Rh3Pd on amorphous HfO2 by ML-r²SCAN (remark: a learned potential made the glass; this method failed a lab check) => gate electrode EWF 4.74 eV
trigonal PtSe₂ (0001) on an orthorhombic GeS (001) substrate by ML-r2SCAN+rVV10 (remark: this method failed a lab check) => work of separation W_sep 0.32 J/m2
Ba₂AlBiSb (Pmmn, #59) by ML-r2SCAN+rVV10 => predicted band gap 0.00 eV
Nb4N5 on InP(110) by ML-r²SCAN => interfacial energy γ 1.64 J/m2
ML GeS/Re (101̄0) by ML-r2SCAN+rVV10 with HSE06 band edges (remark: this method failed a lab check) => n-type Schottky barrier height 0.81 eV
VSn2 on β-Ga2O3(-201) by ML-r²SCAN => interfacial energy γ 0.53 J/m2
strontium orthosilicate (Pnma, #62) by ML-r2SCAN+rVV10 => compression modulus 90 GPa
amorphous SiO2/HfO2 with an oxide layer of 75% Tc and 25% Sm by ML-r²SCAN (remark: a learned potential made the glass; this method failed a lab check; the HfO2 is largely crystalline) => Vt shift -0.287 V
AlGaSb (37.5% Al)–GaAsSb (93.75% Sb) heterointerface, (001) orientation, at the in-plane lattice constant of AlSb by ML-HSE06 + SOC (remark: this method failed a lab check) => band offset CBM(second layer) − CBM(first layer) -0.42 eV
CuAu (101)/BaO-terminated cubic perovskite-structured BaZrO₃ (001) interface by ML-r2SCAN+rVV10 with HSE06 band edges => n-type Schottky barrier height 2.30 eV
Ni in contact with Si (001) by ML-r2SCAN with HSE06 band edges (remark: this method failed a lab check) => n-type Schottky barrier height 0.54 eV
V₈FeCo₈Se(001) (Immm, #71) by ML-r²SCAN => vacuum work function 4.52 eV
amorphous Zr-Al-Hf-O (cation ratio Zr:Al:Hf = 40:36:24) by ML-r2SCAN with HSE06's shift (remark: a learned potential made the glass; this method failed a lab check) => predicted Tauc-plot optical bandgap 5.35 eV
InAgTe₄Pd₁₄ (P4/mmm, #123) by ML-r2SCAN+rVV10 => enthalpy of formation -0.26 eV/atom
magnesium metavanadate (C2/m, #12), substitutional I impurity at the O site by ML-r2SCAN with HSE06 band edges (remark: further charges may be stable) => E(+/0) - E_VBM 2.75 eV
Si₂SnGe₂S₈ (P1̄, #2) by ML-rev-vdW-DF2 => predicted band gap 1.72 eV
LaNi₃ in contact with GaN (0001̄) by ML-r2SCAN with HSE06 band edges (remark: this method failed a lab check) => n-type Schottky barrier height 1.19 eV
Rh13O3 (Amm2) by ML-r²SCAN => compression modulus 252 GPa
B2 HoRh (100) on a rock-salt HoS (100) substrate, fit 2 by ML-r2SCAN+rVV10 (remark: this method failed a lab check) => work of separation W_sep 2.62 J/m2
amorphous Si66Y25La9 oxynitride with 36% N by ML-r²SCAN (remark: a learned potential made the glass) => formation energy -2.49 eV/atom
amorphous Co42Ga40Ba18 oxide by ML-r2SCAN+rVV10 (remark: a learned potential made the glass) => formation energy -2.13 eV/atom
Mg3Pt2Ga4 (C2/m) by ML-r²SCAN => ωp 5.19 eV
V₃Al(010) (Cmcm, #63) by ML-r²SCAN => vacuum work function 4.70 eV
Cu₄SnP₁₀ (R3m, #160), substitutional S impurity at the P site by ML-r2SCAN with HSE06 band edges (remark: further charges may be stable) => E(0/-) - E_VBM 1.18 eV